A fitted model's guesses for materials that may not exist (not first-principles results).

Q: What does ML-r²SCAN on a learned potential's paths give for diffusion of interstitial Cu in copper aluminum oxide (No. 166) (ion charge: 1, path: the easiest)?
A: The migration barrier is 0.17 eV.

Task: estimate the ML-r2SCAN meta-GGA result for F₆InLiRb₂ (No. 225).
Answer: shear modulus 25.0 GPa

Q: What does ML-r²SCAN+rVV10 give for a H₆LuO₆Sc(101̄0) slab (No. 176)?
A: The surface energy is 0.48 J/m².

Q: What does ML-HSE06 with spin–orbit coupling give for Al0.75Ga0.25As0.5P0.5/Al0.6875Ga0.3125As on Si0.375Ge0.625(001) (remark: this method failed a lab check)?
A: The hole barrier from the first layer into the second is -0.30 eV.